| Compound | Space group | Functional | Remark | Result |
|---|---|---|---|---|
| rhombohedral As2 Sr8 Te5 | R-3m, no. 166 | ML-DFT (r2SCAN) | - | r2SCAN gap without the coupling 1.43 eV |
| triclinic F6 N4 O4 Ru1 | P-1, no. 2 | ML-r2SCAN+rVV10 and HSE06 | - | strongest infrared line 1557 cm-1 |
| orthorhombic Ca2 Cd3 Ge2 I14 | Fmm2, no. 42 | ML-r2SCAN+U | - | density 4.60 g/cm³ |
| triclinic Be2 Gd1 O6 V1 | P1, no. 1 | ML-r2SCAN+U | - | estimated band gap with spin-orbit coupling 2.60 eV |
| cubic Ba1 Li1 Nd1 O6 W1 | F-43m, no. 216 | ML-hybrid DFT (HSE06) | 4f levels left out | estimated least direct gap 4.31 eV |
| tetragonal Al2 Be1 N4 Si1 | I-42m, no. 121 | ML-DFT (r2SCAN) | - | largest shear d 1.17 pC/N |
| triclinic O1 Te1 | P1, no. 1 | ML-r2SCAN and r2SCAN+rVV10 | - | highest polar longitudinal frequency 693 cm-1 |
| trigonal Mg1 Mn2 O8 | P-3m1, no. 164 | ML-r2SCAN+rVV10 | - | electron density of states mass 4.5 m_e |
| Ru3Ir | I4/mmm | ML-DFT (r2SCAN) | - | absorption of a small sphere in water (400 to 700 nm) 5.83 μm²/μm³ |
| RuPdCuZn | F-43m | ML-DFT (r2SCAN) | - | cohesive energy 3.99 eV/atom |
| InPt3O8 | R-3m | ML-r2SCAN+rVV10 | - | cohesive energy 4.49 eV/atom |
| hexagonal Au3 Ga9 In2 Y2 Zn8 | P6_3/mmc, no. 194 | ML-DFT (r2SCAN) | - | interband ε2 (2 eV) 30.8 |